# ML estimates for possibly hypothetical materials (not first-principles results)

compound, symmetry, method, result
V5Ru6Sb, C2/m, ML-DFT (r2SCAN), plasma energy ħω_p 2.46 eV
WMn3Ni12, P4/mmm, ML-DFT (r2SCAN), plasma energy ħω_p 2.76 eV
BaRhAu, Pbcm, ML-DFT (r2SCAN), plasma energy ħω_p 2.10 eV
Rh4PbBi3, P-6m2, ML-DFT (r2SCAN), plasma energy ħω_p 4.35 eV
CaPt3Al2, I4/mmm, ML-DFT (r2SCAN), plasma energy ħω_p 5.20 eV
Li2PdBi, P21/m, ML-DFT (r2SCAN), plasma energy ħω_p 4.85 eV
W5FeRh6, Immm, ML-DFT (r2SCAN), plasma energy ħω_p 3.96 eV
TiCo3Ga2, P4/mmm, ML-DFT (r2SCAN), plasma energy ħω_p 3.44 eV
ZrTc2, I4/mcm, "ML-r2SCAN, from the Fermi surface", mean intraband plasma frequency 4.37 eV
Pd6Cd2H, Fm-3m, ML-DFT (r2SCAN), plasma energy ħω_p 4.86 eV
Sc2CSe, P63/mmc, ML-DFT (r2SCAN), plasma energy ħω_p 1.19 eV
Ni5RhPt4, P4/mmm, ML-DFT (r2SCAN), plasma energy ħω_p 6.31 eV
MgCo2Sn4, R-3m, ML-DFT (r2SCAN), plasma energy ħω_p 4.19 eV
LiCa4Al6Ge6, Im-3m, ML-DFT (r2SCAN), plasma energy ħω_p 3.39 eV
ScPaIn3Bi3S8, C2/m, ML-r2SCAN+rVV10, plasma energy ħω_p 2.18 eV
K2Lu4TaWO11, P4/mmm, ML-DFT (r2SCAN), r2SCAN plasma frequency 1.42 eV
Hf2V6SbTe3P4, P63/mmc, ML-DFT (r2SCAN), plasma energy ħω_p 1.52 eV
Sc3GeS2, Immm, "ML-r2SCAN, from the Fermi surface", mean intraband plasma frequency 4.17 eV
CeMgSb, Pnma, ML-DFT (r2SCAN), plasma energy ħω_p 1.03 eV
NbPt4In, F-43m, ML-DFT (r2SCAN), plasma energy ħω_p 3.19 eV
TaInAl, P21/m, ML-DFT (r2SCAN), plasma energy ħω_p 3.90 eV
Sr4AuGa, C2/c, ML-DFT (r2SCAN), plasma energy ħω_p 2.15 eV
CaYPdPt, Amm2, ML-DFT (r2SCAN), plasma energy ħω_p 4.19 eV
Ba2ZnSi, P21/m, ML-DFT (r2SCAN), plasma energy ħω_p 0.90 eV